Learned estimates of DFT results for possibly hypothetical materials

Within ML-HSE06 on a learned potential's paths, F vacancy (Va_F) diffusion in HgCsF3 (Pm-3m, No. 221) (ion charge: -1, path: the easiest) is found to have a diffusion energy barrier of 0.24 eV.

monolayer Bi2Se3 on Pb(111) was studied in ML-r2SCAN+rVV10, where its unrelaxed W_sep equals 0.45 J m⁻².